None of the values below was calculated or measured; each is a machine-learned estimate of what the named method would yield. Some random noise has been added.

Surrogate HSE06 pair dissociation energy (energy needed to split the neutral pair into isolated neutral defects) for a complex of an added Pd atom on top of the layer and the O-on-Se substitution at nearest-neighbour separation in monolayer WSe2: 0.6 eV.
Method: surrogate HSE06; property: defect-pair binding energy; structure: vanadium at a site normally held by Al paired with Si substituting for Al at nearest-neighbour distance in Al2O3 (R-3c) (remark: all defects neutral); value: 1.3 eV.
In this work, the binding energy (separated minus paired, all defects neutral) for the nearest-neighbour pair of Br at a site normally held by Sb and the Ru_i defect in GaSb (F-43m) at the surrogate HSE06 level is 1.31 eV.
In the surrogate HSE06 description of GaSb containing Nb substituting for Ga and an interstitial H atom as nearest neighbours, the binding energy (drop in energy from two distant neutral defects to one neutral pair) is 1.8 eV.
Surrogate HSE06 predicts the neutral binding energy (referenced to the two isolated neutral defects, positive if pairing is favoured) for the 1NN complex of interstitial vanadium with Ru substituting for B in bulk hexagonal BN to be 2.5 eV.
The pair dissociation energy (energy needed to split the neutral pair into isolated neutral defects) that surrogate HSE06 assigns to the nearest-neighbour configuration of a single Cl interstitial and Nb at an interstitial site in zinc-blende InP is 1.5 eV.
For a system consisting of one Na atom in an interstitial position immediately neighbouring a single Ta atom replacing N in Si2N2O (Cmc21), the surrogate HSE06 defect binding energy (pair and separate parts all uncharged, positive means bound) is about 0.2 eV.
[surrogate HSE06] The defect-defect binding energy for Ba at a site normally held by Zr paired with the F interstitial at nearest-neighbour distance in zircon, ZrSiO4 (remark: all defects neutral) is 2.07 eV.
Estimated binding energy for the nearest-neighbour pair of the Cl_i defect and Pt occupying one Hf site in hafnon, HfSiO4 (remark: all defects neutral) (surrogate HSE06): 3.21 eV.
Surrogate HSE06 predicts the pair binding strength (energy by which the neutral pair lies below its separate neutral constituents) for the nearest-neighbour configuration of Sb substituting for Se and S at a site normally held by Se in zinc-blende ZnSe to be 0.3 eV.
The surrogate HSE06 result for the pair binding energy (neutral charge states, negative if unbound) of one Fe atom in place of a host Si atom and an extra Mn atom between lattice sites in adjacent positions in the orthorhombic Si2N2O lattice is 5.9 eV.
What does surrogate HSE06 give for the pair binding energy (neutral charge states, negative if unbound) of the 1NN complex of the Be-on-Zr substitution with the V_O defect in Hf0.5Zr0.5O2 in hafnia's polar orthorhombic form, with Hf and Zr in alternate (001) planes? 6.0 eV.
